Properties predicted by machine learning for materials that may not exist (not calculations)

With ML-r²SCAN, we obtain for Cu2CdGeS4 (copper cadmium germanium sulfide) (space group Pmn2_1) an ε_s of 10.